Estimated by a model fitted to DFT

Task: estimate the ML-estimated r2SCAN+rVV10 result for hexagonal Cd(10-11)/orthorhombic LaRh(010).
Answer: work of separation per unit area 1.77 J/m2

Q: What does ML-estimated r2SCAN+rVV10 give for hexagonal GaN(11-20)/cubic C(111)?
A: The work of separation per unit area is 3.69 J/m2.

Q: What does ML-estimated r2SCAN+rVV10 give for face-centered cubic Rh(100)/tetragonal LaOF(100) (remark: this method failed a lab check: work of separation)?
A: The work of separation per unit area is 1.15 J/m2.

Q: What does ML-estimated r2SCAN+rVV10 give for Cu3Au(111) bonded to Y2Si2O7(110) (remark: this method failed a lab check: a work of adhesion's change between two substrates)?
A: The interface separation energy is 0.94 J/m2.

Task: estimate the ML-estimated r2SCAN+rVV10 result for hexagonal Ta2GaC(0001)/rhombohedral Ba2NF(01-12) (remark: this method failed a lab check: work of separation).
Answer: work of separation per unit area 0.88 J/m2

Q: What does ML-estimated r2SCAN+rVV10 give for Al3Sc(111) bonded to Pd-ended PdCoO2(0001) (remark: this method has passed no lab check, and failed one on pairs that react)?
A: The interface separation energy is 5.17 J/m2.

Q: What does ML-estimated r2SCAN+rVV10 give for hexagonal HfB2(10-11)/cubic ZnTe(110) (remark: this method failed a lab check: work of separation)?
A: The work of separation per unit area is 1.2 J/m2.

Task: estimate the ML-estimated r2SCAN+rVV10 result for Ibam Ti6Ge5(110) on Fm-3m DyH2(110).
Answer: work of separation per unit area 1.86 J/m2